RbSbS<sub>6</sub> (P2<sub>1</sub>/c) by ML-r2SCAN => r2SCAN gap without the coupling 1.86 eV
C<sub>10</sub>H<sub>12</sub>P<sub>2</sub>O<sub>4</sub>S (P-1) by ML-r2SCAN => r2SCAN gap without the coupling 3.58 eV